Surrogate-model predictions

Ba(110) on C-ended W2C(110) (ζ-Fe2N structure) / surrogate r2SCAN+rVV10 (remark: this method has passed no lab check, and failed one on pairs that react) / work of separation 2.22 J/m²